Estimates for ideal, clean interfaces

According to ML-predicted r2SCAN+rVV10, PtS(100) [P42/mmc] on Sb2Te2Se(0001) [R-3m] has a work of separation of 0.9 J m-2.

According to ML-predicted r2SCAN+rVV10, R-3m NaYS2(10-14) on Cmcm Sr3Sn2O7(100) has a work of separation of 1.5 J m-2.

At the ML-predicted r2SCAN+rVV10 level, Th(100) [Fm-3m] on Na(100) [Im-3m] shows a work of separation of 0.7 J m-2.

According to ML-predicted r2SCAN+rVV10, La(0001) [P63/mmc] on Cu3Al(100) [Pmmn] has a work of separation of 2.5 J m-2.

According to ML-predicted r2SCAN+rVV10, Ti(10-10) [P63/mmc] on Sn(100) [I41/amd] has a work of separation of 3.1 J m-2.

At the ML-predicted r2SCAN+rVV10 level, Ta2O5(110) covered by Pb(111) (remark: this method failed a lab check: a work of adhesion's change between two substrates) shows a work of separation of 0.6 J m-2.

At the ML-predicted r2SCAN+rVV10 level, CoSi(001) covered by CuZn(110) (remark: this method has passed no lab check, and failed one on pairs that react) shows a work of separation of 3 J m-2.

According to ML-predicted r2SCAN+rVV10, ZrGe(001) [Pnma] on ThNi2(0001) [P6/mmm] has a work of separation of 3.6 J m-2.

At the ML-predicted r2SCAN+rVV10 level, WB2(0001) [P63/mmc] on RuO2(101) [P42/mnm] shows a work of separation of 5 J m-2.

According to ML-predicted r2SCAN+rVV10, NbN(10-10) [P-6m2] on BaGeO3(001) [P212121] (remark: this method failed a lab check: work of separation) has a work of separation of 0.9 J m-2.

According to ML-predicted r2SCAN+rVV10, Pm-3m TaIr3(100) on I4/mmm K2MgH4(001) (remark: this method failed a lab check: work of separation) has a work of separation of 1.4 J m-2.

According to ML-predicted r2SCAN+rVV10, Ni(110) [Fm-3m] on Mn3Ga(001) [I4/mmm] has a work of separation of 4.1 J m-2.

According to ML-predicted r2SCAN+rVV10, WO3(010) covered by W(110) (remark: this method failed a lab check: a work of adhesion's change between two substrates) has a work of separation of 1.9 J m-2.

At the ML-predicted r2SCAN+rVV10 level, Rh(100) [Fm-3m] on Na2S5(001) [Pnma] (remark: this method failed a lab check: work of separation) shows a work of separation of 2.8 J m-2.

At the ML-predicted r2SCAN+rVV10 level, NbPd3(112) [I4/mmm] on Rh(100) [Fm-3m] shows a work of separation of 4.6 J m-2.

According to ML-predicted r2SCAN+rVV10, W(100) [Im-3m] on Te2SO7(110) [Pmn21] (remark: this method failed a lab check: work of separation) has a work of separation of 2.6 J m-2.